Estimates for ideal, clean interfaces

Task: estimate the ML-r2SCAN+rVV10 result for I41/a BaMoO4(001) on Pca21 CoAsS(100).
Answer: work of separation (WoS) 0.94 J m-2

Q: What does ML-r2SCAN+rVV10 give for α-Co2Si(001)/monoclinic ScNbO4(010) (remark: this method failed a lab check: work of separation)?
A: The work of separation (WoS) is 1.03 J m-2.

Task: estimate the ML-r2SCAN+rVV10 result for TiSi2(010) [Cmcm]/rhombohedral NaTmS2(10-14) (remark: this method failed a lab check: work of separation).
Answer: work of separation (WoS) 1.39 J m-2

Q: What does ML-r2SCAN+rVV10 give for CrB-type TaB(010)/cubic CoSi2(111)?
A: The work of separation (WoS) is 4.76 J m-2.

Task: estimate the ML-r2SCAN+rVV10 result for Pnma Ni3B(001) on Fm-3m La(100).
Answer: work of separation (WoS) 3.75 J m-2

Q: What does ML-r2SCAN+rVV10 give for rhombohedral CrGeTe3(0001)/cubic spinel ZnAl2S4(111)?
A: The work of separation (WoS) is 0.56 J m-2.

Q: What does ML-r2SCAN+rVV10 give for I4/mmm TiH2(101) on P-6m2 WC(10-10)?
A: The work of separation (WoS) is 3.57 J m-2.

Q: What does ML-r2SCAN+rVV10 give for orthorhombic Cu3Ge(001)/orthorhombic Sr2Si(001) (remark: this method failed a lab check: work of separation)?
A: The work of separation (WoS) is 1.85 J m-2.